Surrogate-model predictions

Q: What does ML-r2SCAN+rVV10 give for Fd-3m LaMg2(110) on Pnnm OsSb2(110) (remark: this method failed a lab check: work of separation)?
A: The work of separation is 2.5 J/m².

Q: What does ML-r2SCAN+rVV10 give for I4/mcm CuAl2(110) on Cmcm TaB(111)?
A: The work of separation is 3.5 J/m².